Properties predicted by machine learning for materials that may not exist:

* HfTi3B4 (Pm-3m), Hf and Ti on each other's sites, charge: 0: ML-DFT-r2SCAN energy required to interchange two atoms on nearby lattice sites -0.06 eV
* W2ZnMg16 (R3m), Mg and Zn on each other's sites, charge: 0: ML-DFT-r2SCAN energy required to interchange two atoms on nearby lattice sites 0.02 eV
* tungsten sulfoselenide (No. 58), Se/S site exchange, charge: 0: ML-r2SCAN+rVV10 energy required to interchange two atoms on nearby lattice sites 0.10 eV
* Mn6TeO12 (No. 148), Mn/Te site exchange, charge: 0: ML-DFT-r2SCAN energy required to interchange two atoms on nearby lattice sites 1.49 eV
* CuSi (Pm-3m), Cu and Si on each other's sites, charge: 0: ML-DFT-r2SCAN energy required to interchange two atoms on nearby lattice sites 0.40 eV
* BeCdSi2P4 (No. 82), Cd/Be site exchange, charge: 0: ML-DFT-r2SCAN energy required to interchange two atoms on nearby lattice sites -0.08 eV
* Pt2AgGa2 (P4/mbm), Pt and Ga on each other's sites, charge: 0: ML-r2SCAN+rVV10 energy required to interchange two atoms on nearby lattice sites 1.49 eV
* intermetallic WNb2 (No. 187), Nb/W site exchange, charge: 0: ML-DFT-r2SCAN energy required to interchange two atoms on nearby lattice sites -0.11 eV